{"formula": "FeSbSe", "sg": "P21/c, monoclinic", "case": "Se-site Cl", "xc": "ML-r2SCAN with HSE06 band edges", "remark": "further charges may be stable", "(0/+1) thermodynamic transition level above the valence band edge [eV]": 0.57}
{"formula": "Ca3In2P4", "sg": "Pnnm, orthorhombic", "case": "In interstitial", "xc": "ML-r2SCAN+rVV10 with HSE06 band edges", "remark": "further charges may be stable", "(0/+1) thermodynamic transition level above the valence band edge [eV]": 1.34}
{"formula": "Ca2MgN2", "sg": "I4/mmm, tetragonal", "case": "Ca interstitial", "xc": "ML-r2SCAN with HSE06 band edges", "remark": "further charges may be stable", "(0/+1) thermodynamic transition level above the valence band edge [eV]": 1.46}
{"formula": "BaSr3O4", "sg": "Cmmm", "case": "La on Sr's site", "xc": "ML-r2SCAN with HSE06 band edges", "remark": "further charges may be stable", "(0/+1) thermodynamic transition level above the valence band edge [eV]": 4.17}
{"formula": "TiWO4", "sg": "P2/c, monoclinic", "case": "missing O atom", "xc": "ML-DD-RSH-CAM", "remark": "further charges may be stable", "(0/+1) thermodynamic transition level above the valence band edge [eV]": 0.96}
{"formula": "SrZrO3", "sg": "Pnma", "case": "O vacancy", "xc": "ML-HSE06 hybrid DFT", "remark": "further charges may be stable", "(0/+1) thermodynamic transition level above the valence band edge [eV]": 4.63}
{"formula": "Ba12Sr12Mo7RuO48", "sg": "P21/c, monoclinic", "case": "missing Ba atom", "xc": "ML-r2SCAN with HSE06 band edges", "remark": "further charges may be stable", "(0/+1) thermodynamic transition level above the valence band edge [eV]": 0.64}
{"formula": "MgZn2O3", "sg": "Imm2, orthorhombic", "case": "O-site Cl", "xc": "ML-HSE06 hybrid DFT", "remark": "further charges may be stable", "(0/+1) thermodynamic transition level above the valence band edge [eV]": 3.20}
{"formula": "Ac2SnAt2", "sg": "R-3m", "case": "Ac vacancy", "xc": "ML-HSE06 hybrid DFT", "remark": "further charges may be stable", "(0/+1) thermodynamic transition level above the valence band edge [eV]": 0.32}
{"formula": "Cd5OS4", "sg": "I-4m2, tetragonal", "case": "O-site F", "xc": "ML-r2SCAN with HSE06 band edges", "remark": "further charges may be stable", "(0/+1) thermodynamic transition level above the valence band edge [eV]": 1.71}
{"formula": "AgPtO2", "sg": "P2/m, monoclinic", "case": "H in an interstitial position", "xc": "ML-HSE06 hybrid DFT", "remark": "further charges may be stable", "(0/+1) thermodynamic transition level above the valence band edge [eV]": 1.66}
{"formula": "Sr3Al3Ge2NbO14", "sg": "P321, trigonal", "case": "Ge-site Pm", "xc": "ML-HSE06 hybrid DFT", "remark": "further charges may be stable; 4f levels left out", "(0/+1) thermodynamic transition level above the valence band edge [eV]": 0.99}
{"formula": "alpha-BaCu2Se2", "case": "Cu-site Cr", "xc": "ML-HSE06 hybrid DFT", "remark": "further charges may be stable", "(0/+1) thermodynamic transition level above the valence band edge [eV]": 0.52}
{"formula": "SmVO4 (samarium orthovanadate)", "sg": "I41/amd, tetragonal", "case": "vanadium-on-Sm antisite defect", "xc": "ML-HSE06 hybrid DFT", "remark": "further charges may be stable; 4f levels left out", "(0/+1) thermodynamic transition level above the valence band edge [eV]": 2.02}
{"formula": "PdS", "sg": "P42/m", "case": "P on S's site", "xc": "ML-HSE06 hybrid DFT", "remark": "further charges may be stable", "(0/+1) thermodynamic transition level above the valence band edge [eV]": 0.54}
{"formula": "AgLaSe2", "sg": "P-3m1, trigonal", "case": "Se-site N", "xc": "ML-HSE06 hybrid DFT", "remark": "further charges may be stable", "(0/+1) thermodynamic transition level above the valence band edge [eV]": 0.11}
{"formula": "MgBa3S4", "sg": "P-43m", "case": "K on Ba's site", "xc": "ML-DD-RSH-CAM", "remark": "further charges may be stable", "(0/+1) thermodynamic transition level above the valence band edge [eV]": 0.87}
{"formula": "CaSi2S5", "sg": "Cmce, orthorhombic", "case": "S-site Cl", "xc": "ML-r2SCAN+rVV10 with HSE06 band edges", "remark": "further charges may be stable", "(0/+1) thermodynamic transition level above the valence band edge [eV]": 2.46}
{"formula": "Ga2SeS2", "sg": "P-1", "case": "Se on Ga's site", "xc": "ML-HSE06 hybrid DFT", "remark": "further charges may be stable", "(0/+1) thermodynamic transition level above the valence band edge [eV]": 0.79}
{"formula": "Sr2Bi2O7", "sg": "Imma, orthorhombic", "case": "Bi-site C", "xc": "ML-HSE06 hybrid DFT", "remark": "further charges may be stable", "(0/+1) thermodynamic transition level above the valence band edge [eV]": 1.09}
{"formula": "Mg4ZrN4", "sg": "P-1, triclinic", "case": "Mg-site Sc", "xc": "ML-r2SCAN with HSE06 band edges", "remark": "further charges may be stable", "(0/+1) thermodynamic transition level above the valence band edge [eV]": 2.38}
{"formula": "CuRhO2", "sg": "R-3m, rhombohedral", "case": "Cu-site Mg", "xc": "ML-r2SCAN with HSE06 band edges", "remark": "further charges may be stable", "(0/+1) thermodynamic transition level above the valence band edge [eV]": 2.12}
{"formula": "C6H7N3O", "sg": "C2/c", "case": "N on C's site", "xc": "ML-r2SCAN with HSE06 band edges", "remark": "further charges may be stable", "(0/+1) thermodynamic transition level above the valence band edge [eV]": 1.13}
{"formula": "K8W3S7", "sg": "R-3, rhombohedral", "case": "S-on-W antisite defect", "xc": "ML-HSE06 hybrid DFT", "remark": "further charges may be stable", "(0/+1) thermodynamic transition level above the valence band edge [eV]": 0.31}
{"formula": "K8N2S", "sg": "I41md", "case": "Ba on K's site", "xc": "ML-DD-RSH-CAM", "remark": "further charges may be stable", "(0/+1) thermodynamic transition level above the valence band edge [eV]": 2.17}
{"formula": "Cu2CdSiTe2Se2", "sg": "Fmm2, orthorhombic", "case": "Se-site Cl", "xc": "ML-HSE06 hybrid DFT", "remark": "further charges may be stable", "(0/+1) thermodynamic transition level above the valence band edge [eV]": 1.16}
{"formula": "ErAsO4", "sg": "I41/amd", "case": "S on O's site", "xc": "ML-r2SCAN with HSE06 band edges", "remark": "further charges may be stable; 4f levels left out", "(0/+1) thermodynamic transition level above the valence band edge [eV]": 1.65}
{"formula": "Ag2SiS3", "sg": "Imm2, orthorhombic", "case": "Si-on-Ag antisite defect", "xc": "ML-HSE06 hybrid DFT", "remark": "further charges may be stable", "(0/+1) thermodynamic transition level above the valence band edge [eV]": 1.15}
{"formula": "Cd3MoN4", "sg": "Pmn21", "case": "interstitial N", "xc": "ML-DD-RSH-CAM", "remark": "further charges may be stable", "(0/+1) thermodynamic transition level above the valence band edge [eV]": 1.44}
{"formula": "SrGeSiS4", "sg": "P21/m, monoclinic", "case": "missing Si atom", "xc": "ML-r2SCAN+rVV10 with HSE06 band edges", "remark": "further charges may be stable", "(0/+1) thermodynamic transition level above the valence band edge [eV]": 0.84}
{"formula": "ordered Mg0.75Cd0.25Se", "sg": "P-43m, cubic", "case": "Se-on-Cd antisite defect", "xc": "ML-HSE06 hybrid DFT", "remark": "further charges may be stable", "(0/+1) thermodynamic transition level above the valence band edge [eV]": 0.88}
{"formula": "ordered Hf0.5Ti0.5O2", "sg": "I41/a, tetragonal", "case": "Hf-site Nb", "xc": "ML-DD-RSH-CAM", "remark": "further charges may be stable", "(0/+1) thermodynamic transition level above the valence band edge [eV]": 3.78}